ZnMnPd14 in P4/mmm | ML-r2SCAN meta-GGA | DOS at the Fermi level 1.09 per eV per atom
tetragonal BaZrN2(001)/CsCl-type PrMg(111) | ML-r2SCAN+rVV10 | shortest interfacial contact distance 2.28 Å
MoMnCo4 in F-43m | ML-r2SCAN meta-GGA | imaginary part of the interband dielectric function at 1 eV 55.3
SrLaCuGeSi2 in Fmmm | ML-r2SCAN meta-GGA | Re(ε) at 633 nm 8.4
Sr2Al2SeSOF2 in P21 | ML-r2SCAN+U and HSE06 | wavenumber of the most intense infrared band 617 1/cm
V8Ga4SN3 in P-3m1 | ML-r2SCAN meta-GGA | max. atomic moment 0.93 μB
cubic Rb2PbCl6(110)/orthorhombic SrSnO3(001) | ML-r2SCAN+rVV10 | shortest interfacial contact distance 2.64 Å
LaY5O9 in P21/c | ML-r2SCAN meta-GGA | α_e 27.5 Å³ per formula unit
AgPS in Pnma, arsenic on the sulfur site | ML-r2SCAN with HSE06 band edges (remark: further charges may be stable) | charge-state transition level (0/-1) under the CBM 0.20 eV
Ra2CaZn3Se4S2 in C2 | ML-r2SCAN meta-GGA | bulk modulus (K) 45 GPa
Sc3CuAl2 in P4/mmm | ML-r2SCAN meta-GGA | Young's modulus (Y) 119 GPa
In3Al3SiS8 in C2, at T = 300 K | ML-r2SCAN+rVV10 | median phonon lifetime (heat-carrying modes) 2.53 ps